a-AlO₁.₀₉P₀.₂₇/Si was studied in ML-r²SCAN with hybrid band edges (remark: a learned potential made the glass; this method failed a lab check), where its conduction band offset (Al₁O₁.₀₉P₀.₂₇ relative to Si) equals 1.50 eV.
the Pt(110)/PtTe₂ monolayer contact was studied in ML-r²SCAN+rVV10, where its unrelaxed interfacial cleavage energy equals 2.17 J/m^2.
amorphous Zr₀.₆₇P₀.₁₈N₀.₁₅ was studied in ML-r²SCAN (remark: a learned potential made the glass), where its formation energy equals -0.98 eV per atom.
the As(0001)/PtTe₂ monolayer contact was studied in ML-r²SCAN+rVV10 with HSE06 band edges (remark: this method failed a lab check), where its n-type barrier height equals 0.44 eV.